Q: What does ML-r2SCAN+rVV10 and HSE06 give for MnC2O6 (space group C2)?
A: The largest shear d is 13.0 pC/N.

Task: estimate the ML-r2SCAN result for Zn3InAg3Rh (space group C2).
Answer: volume 16.4 Å³/atom

Q: What does ML-r2SCAN give for thorium silicate (space group I41/a)?
A: The electron Frohlich coupling is 9.3.

Task: estimate the ML-r2SCAN result for H6 Ni1 O14 S2 Zn4 (space group P-1).
Answer: formation energy with spin-orbit coupling -1.47 eV/atom

Q: What does ML-r2SCAN give for the (10-10) face of Al3 Co1 (space group P63/mmc)?
A: The tensile surface stress averaged over directions is 2.41 N/m.

Task: estimate the ML-r2SCAN result for Ca8 Sr1 (space group I4/mmm).
Answer: permittivity at 633 nm (ε1) -9.4

Task: estimate the ML-r2SCAN result for Na2OsF7 (space group P1).
Answer: elastic constant (C66) 14.9 GPa

Task: estimate the ML-HSE06+SOC result for the GaSb0.8125As0.1875/Mg0.6875Cd0.3125Se interface, strained to ZnTe (110).
Answer: estimated second layer's gap 2.58 eV

Q: What does ML-r2SCAN+rVV10 give for the HfSi2(111) (C49 structure)–Pt3Sn(111) interface?
A: The spacing is 1.62 Å.

Q: What does ML-r2SCAN give for Ge1 Na2 Te3 (space group Cmc21)?
A: The longitudinal sound speed is 2.55 km/s.

Q: What does ML-r2SCAN+rVV10 give for Br4 H1 Hf1 Pu3 S4 (space group C2/m)?
A: The estimated least direct gap with spin-orbit coupling is 0.63 eV.

Task: estimate the ML-r2SCAN result for Al5 P2 Zr2 (space group P222).
Answer: cohesive energy 4.66 eV/atom

Q: What does ML-r2SCAN shifted to the HSE06 gap give for Na4 Pu3 S8 Sc1 (space group R-3m)?
A: The estimated onset above band gap is 0.073 eV.

Task: estimate the ML-r2SCAN+U result for Cu3 Mo1 O9 Rh2 Sc2 (space group P-6m2).
Answer: estimated least direct gap 0.70 eV

Task: estimate the ML-r2SCAN result for Ce2 Ni3 Si5 (space group P63/mmc).
Answer: elastic constant (C11) 240 GPa

Q: What does ML-r2SCAN+rVV10 give for C10H9BrN2O6 (space group P-1)?
A: The distance to the next valence band is 0.022 eV.